Rough figures, taken from calculations and perturbed at random.

Result for Naᵢ diffusion in orthorhombic N₂OSi₂ (Cmc2₁, orthorhombic, charge state +1), approximate HSE06 hybrid DFT level, barrier to migration in the [0 0 1] direction: about 0.37 eV.
The approximate r2SCAN meta-GGA prediction for the 2D migration barrier in the (0 0 1) plane of vacancy-mediated Re diffusion on the Ti sublattice in hcp Ti (P6₃/mmc, hexagonal) is about 1.04 eV.
In approximate HSE06 hybrid DFT, the ΔEm for 3D migration associated with Moᵢ diffusion in 3C-CSi (F4̄3m, cubic, charge state 0) is about 2.42 eV.
Property: barrier to migration in the [0 1 0] direction; system: vacancy-mediated Nb diffusion on the Ni sublattice in orthorhombic NiSi (Pnma, orthorhombic); approximate r2SCAN meta-GGA value: 1.67 eV.
[approximate r2SCAN meta-GGA] The barrier to migration in the [0 0 1] direction for Coᵢ diffusion in orthorhombic N₂OSi₂ (Cmc2₁, orthorhombic, charge state +1, unpaired electrons: 2) is 0.53 eV.
If you need the ΔEm for 3D migration for As migration by the vacancy mechanism in Si (Fd-3m, diamond-cubic, on Si's site, paired with a vacancy of Si, charge -1, unpaired electrons: 2) (remark: If the spin changes on the way, to 0 unpaired electrons, the barrier in r2SCAN could be as low as 1.15 eV; If the spin changes on the way, to 0 unpaired electrons, the barrier in HSE06 could be as low as 1.19 eV), approximate r2SCAN meta-GGA gives 1.66 eV.
Note that the approximate r2SCAN meta-GGA ΔEm for 3D migration for Nᵢ diffusion in zircon-type O₄SiZr (I4₁/amd, tetragonal, charge state +3) is 2.5 eV.
At the approximate HSE06 hybrid DFT level, the ΔEm for 3D migration for vacancy-mediated La diffusion on the In sublattice in bixbyite In₂O₃ (Ia3̄, cubic, charge state -3) is about 2.8 eV.
In approximate r2SCAN meta-GGA, the barrier to migration in the [0 0 1] direction associated with Ga migration by the interstitial mechanism in ZrSiO4 (I41/amd, zircon-type, charge +1) is 0.10 eV.
Result for Snᵢ diffusion in anatase O₂Ti (I4₁/amd, tetragonal, charge state +4) (remark: In r2SCAN a form with the displaced host atom further from the guest, or the host further rearranged, lies up to 0.2 eV below the lowest compact form), approximate r2SCAN meta-GGA level, ΔEm for 3D migration: about 1.5 eV.
